README: all listed values are machine-learned estimates of what the stated method would give and should not be cited as calculations or measurements. Some random noise has been added.

Checked the ML-predicted DFT-HSE06 association energy for neutral pair from neutral constituents (energy cost of separating the pair) for oxygen replacing antimony next to molybdenum replacing gallium in GaSb and got 1.3 eV.
For interstitial Au next to interstitial vanadium in wurtzite ZnO (P63mc), the binding energy (positive if they attract) (between neutral defects) expected from ML-predicted DFT-HSE06 is 2.4 eV.
[ML-predicted DFT-HSE06] The E_bind (neutral defects, positive means attraction) for the niobium-nitrogen pair (Nb_i–N_i) in ceria (CeO2) is about 2.38 eV.
For a defect pair of a molybdenum interstitial defect and barium substituting for titanium in anatase (titanium(IV) oxide), the ML-predicted DFT-HSE06 binding energy (positive if they attract) (between neutral defects) is about 4.6 eV.
ML-predicted DFT-HSE06 puts the E_bind for neutral defects (positive = bound) for interstitial Cu next to interstitial Ru in rhombohedral LaAlO3 (R-3c) at about 0.8 eV.
System: the complex formed by an interstitial Mo atom and an interstitial Nb atom (Moᵢ–Nbᵢ) in cubic zinc telluride; functional: ML-predicted DFT-HSE06; binding energy (positive if they attract) (between neutral defects): about 1.9 eV.
For a system consisting of an Au_i-Na_Si pair in 4H-SiC, the ML-predicted DFT-HSE06 binding energy E_b for neutral defects (energy cost of separating the pair) is 3.90 eV.
At the ML-predicted DFT-HSE06 level, the binding energy of the complex for neutral pair from neutral constituents (energy released on pairing) for zinc incorporated on the silicon sublattice complexed with arsenic incorporated on the nitrogen sublattice in β-silicon nitride (P6_3/m) is 2.5 eV.
